# Values estimated by a neural network for possibly hypothetical materials (not calculations)

- TiAlAs2 (space group P-6m2), (10-11) surface plane: ML-GGA-PBEsol surface energy σ 0.9 J/m^2
- interface of Ba0.5Ca0.5Hf0.25Ti0.75O3 with BaSn0.5Ge0.5O3, pseudomorphic on KTa0.25Nb0.75O3(001): an ML model of a dielectric-dependent hybrid + spin-orbit coupling (remark: this method failed a lab check) conduction band offset ΔE_c (positive if lower in Ba0.5Ca0.5Hf0.25Ti0.75O3) -1.7 eV